Surrogate-model predictions:

MoNi<sub>2</sub>Ta in P4/mmm, #123 | ML-r2SCAN | solar absorptance of an opaque sample 36 %